Machine-learning estimates, not calculations

compound	space group	case	method	remark	result
zinc-blende ZnS	-	migration of the Sb_Zn–v_Zn pair, singly negative	ML-estimated r2SCAN	-	migration barrier 1.62 eV
HfO2	P21/c	Se migration by the interstitial mechanism, monoclinic, charge 0	ML-estimated r2SCAN	-	migration barrier 2.02 eV
HfZrO4	Pc	Ba on Zr's site next to a vacancy of O, an ordered alloy	estimated HSE06	-	binding energy (positive if they attract) (Ba_Zr(-2) + v_O(+1) → Ba_Zr–v_O(-1)) 1.71 eV
monoclinic ZrO2	P21/c	B on Zr's site next to Fe on Zr's site	ML-HSE06	-	binding energy (positive if they attract) (B_Zr(+2) + Fe_Zr(+1) → B_Zr–Fe_Zr(+3)) 0.2 eV
bixbyite In₂O₃	Ia-3	La-Hf pair (LaIn–HfIn)	ML-predicted HSE06	shallow levels aren't counted	transition level above valence band (+2/+1) 0.12 eV
beta-Ga2O3	C2/m	Be on Ga's site next to P on O's site	ML-HSE06	-	binding energy (positive if they attract) (between neutral defects) 2.17 eV
α-BeO	-	Sr-Fe pair (SrBe–FeBe)	estimated HSE06	-	binding energy (positive if they attract) (Fe_Be(+1) + Sr_Be(+1) → Fe_Be–Sr_Be(+2)) 0.1 eV
bulk 2H-WSe₂	-	Pt interstitial migration, doubly positive	estimated r2SCAN	-	migration barrier 1.29 eV
diamond cubic Si	Fd-3m	In on Si's site next to Zn on Si's site	surrogate HSE06	-	binding energy (positive if they attract) (Fermi level at the conduction band's bottom) -0.25 eV
GaSb	-	vacancy-Mg pair (VGa–MgGa)	ML-predicted HSE06	-	binding energy (positive if they attract) (Mg_Ga(-1) + v_Ga(-1) + 2 h⁺ → Mg_Ga–v_Ga(0)) 0.37 eV
C	Fd-3m	interstitial Be next to interstitial Ni	surrogate HSE06	shallow levels aren't counted	transition level above valence band (0/-1) 4.73 eV
alpha-Al₂O₃	R-3c	N-Ba pair (NO–BaAl)	surrogate HSE06	shallow levels aren't counted	transition level above valence band (+2/0) 2.03 eV